Machine-learning estimates, not calculations

Task: estimate the estimated HSE06 result for a Cu_i interstitial next to interstitial O in monoclinic HfO2 (P21/c).
Answer: energy released by the reaction Cu_i(+2) + O_i(-2) → Cu_i–O_i(0) 1.48 eV